Learned estimates of DFT results:

Q: What does ML-DFT-r2SCAN give for a-Ge<sub>0.55</sub>Se<sub>0.28</sub>Si<sub>0.17</sub> (remark: a learned potential made the glass)?
A: The total dielectric constant (electronic + ionic) is 18.

Task: estimate the ML-DFT-r2SCAN result for a-Al<sub>0.65</sub>Ta<sub>0.19</sub>Hf<sub>0.16</sub>O<sub>1.77</sub> (remark: a learned potential made the glass).
Answer: total dielectric constant (electronic + ionic) 12

Task: estimate the ML-DFT-r2SCAN result for amorphous Zn56Ba29In15 oxide (remark: a learned potential made the glass).
Answer: total dielectric constant (electronic + ionic) 14

Q: What does ML-DFT-r2SCAN give for a-Na<sub>0.54</sub>Si<sub>0.46</sub>O<sub>1.19</sub> (remark: a learned potential made the glass)?
A: The total dielectric constant (electronic + ionic) is 6.2.

Q: What does ML-DFT-r2SCAN give for a-Y<sub>0.52</sub>Zr<sub>0.39</sub>Ti<sub>0.09</sub>O<sub>1.74</sub> (remark: a learned potential made the glass)?
A: The total dielectric constant (electronic + ionic) is 21.

Task: estimate the ML-DFT-r2SCAN result for a-B<sub>0.56</sub>Ta<sub>0.29</sub>Hf<sub>0.15</sub>O<sub>1.86</sub> (remark: a learned potential made the glass).
Answer: total dielectric constant (electronic + ionic) 9

Q: What does ML-DFT-r2SCAN give for amorphous Hf53Y30Ti17 oxide (remark: a learned potential made the glass)?
A: The total dielectric constant (electronic + ionic) is 21.

Task: estimate the ML-DFT-r2SCAN result for a-BCH (atomic ratio B:C:H = 30:46:24, density 2.004 g/cm³) (remark: a learned potential made the glass).
Answer: total dielectric constant (electronic + ionic) 10

Q: What does ML-DFT-r2SCAN give for amorphous P70Ca21Ti9 oxide (remark: a learned potential made the glass)?
A: The total dielectric constant (electronic + ionic) is 7.4.

Task: estimate the ML-DFT-r2SCAN result for amorphous In74Si18Ge8 oxide (remark: a learned potential made the glass).
Answer: total dielectric constant (electronic + ionic) 13

Task: estimate the ML-DFT-r2SCAN result for non-crystalline boron silicon oxynitride (Si/(B+Si) = 0.18, N/(N+O) = 0.45) (remark: a learned potential made the glass).
Answer: total dielectric constant (electronic + ionic) 4.5

Task: estimate the ML-DFT-r2SCAN result for amorphous Si17Al9Ta74 (remark: a learned potential made the glass).
Answer: total dielectric constant (electronic + ionic) 19

Task: estimate the ML-DFT-r2SCAN result for amorphous As67Nb18Zn12Si3 oxide (remark: a learned potential made the glass).
Answer: total dielectric constant (electronic + ionic) 11

Task: estimate the ML-DFT-r2SCAN result for a-H<sub>0.45</sub>Ni<sub>0.33</sub>Si<sub>0.22</sub> (density 2.139 g/cm³) (remark: a learned potential made the glass).
Answer: total dielectric constant (electronic + ionic) 13

Task: estimate the ML-DFT-r2SCAN result for amorphous Cu76Ta24 oxynitride with 17% N (remark: a learned potential made the glass).
Answer: total dielectric constant (electronic + ionic) 17

Task: estimate the ML-DFT-r2SCAN result for amorphous Hf35Sc26La26B13 oxynitride with 40% N (remark: a learned potential made the glass).
Answer: total dielectric constant (electronic + ionic) 22